non-crystalline Ge10S25Se65
functional: ML-r²SCAN with HSE06's shift
remark: a learned potential made the glass; this method failed a lab check
estimated optical gap E_opt from Tauc extrapolation: 1.75 eV

O8SrTiV2 (space group C2/c), calculated at 300 K
functional: ML-DFT (r2SCAN)
isotopically pure lattice thermal conductivity: 2.19 W/m-K